Crystal	Space group	Method	Mean ε2 over 800–2500 nm (interband only, no Drude term)
YIr4CuGe2	R-3m	ML-r2SCAN	32.3
FeAuTe3	Cmc21	ML-r2SCAN	31.1
F12 Li1 Rb4 Sm3	Im-3m	ML-r2SCAN	0.1
Ba2 Ge1 Pt4 Sb3	P-4m2	ML-r²SCAN+rVV10	25.3